Estimates, from a fitted model

Columns: ML-estimated elastic stiffness c_12 [GPa]; ML-estimated atomic volume [Å³]; ML-estimated melting point [K]; ML-estimated formation enthalpy per atom [eV per atom]
Ag0.9Au0.1 [#225] | 90 16.98 1200 -0.02
La0.74Y0.26 | 22 35.8 1220 -0.05
KCl0.2Br0.8 | 6.5 35.0 985 -2.08
Zn2Ge | 47 17.98 789 -0.04
Mn3FeO4 [P63mc] | 110 12.06 1768 -1.86
In2Al7P3As6 | 50 23.0 1630 -0.56
Fe0.49Ni0.51 | 110 11.43 1704 -0.06
CrGaPd2 | 130 14.43 1427 -0.46
Lu0.97Y0.03 | 32 29.7 1844 -0.12
Zn0.422Ga0.38In0.033S | 43 20.5 1368 -0.95
Ga0.3Mo0.7 | 140 15.17 1925 -0.14
F2VSn | 43 15.46 1132 -2.17
Fe0.9Mn0.1 | 100 12.03 1632 0.00
Dy2Mn2Al4O11 | 130 10.38 1897 -3.32
Cr1.25Ga0.75O3 | 150 10.10 2360 -2.36
Sm2Fe13Co4 | 79 13.73 1451 -0.06